Formula & Space group & Functional & Phonon-limited resistivity at 300 K [μΩ cm] \\
\hline
AuGeNd & P63/m & ML-r2SCAN & 92 \\
C3Hf2Ti & P-3m1 & ML-r2SCAN & 14 \\